Estimated by a model fitted to DFT

ML-predicted hybrid DFT (HSE06) predicts that N on C's site next to S on Si's site in 3C-SiC [F-43m] (remark: shallow levels aren't counted) has an E_CBM - E(2+/3+) of 1.92 eV.
ML-predicted hybrid DFT (HSE06) predicts that a magnesium substitutional on hafnium complexed with a phosphorus substitutional on hafnium (MgHf–PHf) in ferroelectric orthorhombic hafnium(IV) oxide has an association energy for Mg_{Hf} (q = -2) + P_{Hf} (q = +1) -> (Mg_{Hf}-P_{Hf}) (q = -1) (positive if bound) of 0.76 eV.
estimated hybrid DFT (HSE06) predicts that a copper substitutional on indium complexed with a nitrogen substitutional on oxygen (CuIn–NO) in bixbyite diindium trioxide [Ia3̄] has an association energy for E_F at the CBM (positive if bound) of -0.15 eV.
ML-estimated hybrid DFT (HSE06) predicts that a vacancy of Zr next to a vacancy of Zr in HfZrO4 [Pc] (an ordered alloy) (remark: shallow levels aren't counted) has an E(3-/2-) - E_VBM of 2.01 eV.
estimated hybrid DFT (HSE06) gives a silicon monovacancy complexed with an interstitial copper atom (V_{Si}–Cuᵢ) in α-quartz silicon(IV) oxide an association energy for V_{Si} (q = 0) + Cuᵢ (q = +1) -> (V_{Si}-Cuᵢ) (q = +1) (positive if bound) of 2.71 eV.
ML-hybrid DFT (HSE06) gives a silicon substitutional on aluminum complexed with an interstitial copper atom (Si_{Al}–Cuᵢ) in alpha-aluminum(III) oxide [R3̄c] an association energy for Si_{Al} (q = -1) + Cuᵢ (q = +1) -> (Si_{Al}-Cuᵢ) (q = 0) (positive if bound) of 2.14 eV.
surrogate hybrid DFT (HSE06) gives Be on Zr's site next to a vacancy of Zr in monoclinic ZrO2 [P21/c] (remark: shallow levels aren't counted) an E(6-/4-) - E_VBM of 2.65 eV.